Estimates, from a fitted model

For each compound: ML-estimated band gap [eV]; ML-estimated static dielectric constant
P<sub>2</sub>H<sub>14</sub>Cr<sub>4</sub>Br<sub>4</sub>O<sub>7</sub>, 2.4 5.8
Cd0.85Ga0.15O, 2.5 14.9
Rb2Zn3Te4, 2.6 10.2
Ag<sub>2</sub>CuSiSe<sub>4</sub>, 1.5 10.6
Ga<sub>2</sub>O<sub>5</sub>Rb<sub>2</sub>, 4.0 8.5
Ba<sub>3</sub>Cd<sub>3</sub>Ge<sub>3</sub>H<sub>4</sub>S<sub>14</sub>, 3.2 10.1
C<sub>22</sub>H<sub>22</sub>N<sub>2</sub>O<sub>2</sub>Se<sub>2</sub>, 2.4 4.08
YbPS3.95Se0.05, 2.3 9.7
Ca<sub>3</sub>AuS<sub>3</sub>F<sub>3</sub>, 2.1 11.7
Nb4Cu10Hg2O13, 2.0 13.4
Be<sub>9</sub>InGaO<sub>12</sub> (beryllium indium gallium oxide), 6.1 8.7
InHgGaSe<sub>4</sub> (indium mercury gallium selenide), 1.7 12.7
Tm2CoAg2Sn3S11, 1.2 14.9
CdInIO<sub>2</sub>, 2.6 13.4
SmH6C3O9, 4.5 5.8
Li<sub>3</sub>N<sub>0.8</sub>O<sub>0.2</sub> (P6/mmm), 2.6 10.0
SnCr2S3Cl2 (P31m), 1.2 16.7
K<sub>0.7</sub>Rb<sub>0.3</sub>EuSnS<sub>4</sub>, 1.5 10.8
Ga<sub>5</sub>Ge<sub>3</sub>N, 0.8 26.5
K<sub>2</sub>LiGeSe<sub>4</sub>, 2.3 8.6